{"formula": "Pd2Be", "sg": "I4/mcm, tetragonal", "case": "(312) facet", "xc": "ML-r2SCAN", "work function Φ [eV]": 4.72}
{"formula": "ZrRu2 on GaP(001)", "xc": "ML-r2SCAN with HSE06 band edges", "remark": "this method failed a lab check", "n-type barrier height [eV]": 1.00}
{"formula": "L12 HfIr3(110)/tetragonal hafnium oxide (101) stack, fit 2", "xc": "ML-r2SCAN+rVV10 with HSE06 band edges", "remark": "this method failed a lab check", "n-type barrier height [eV]": 2.58}
{"formula": "CsWO3", "sg": "Pm-3m, cubic", "case": "(211) facet", "xc": "ML-PBEsol", "work function Φ [eV]": 2.74}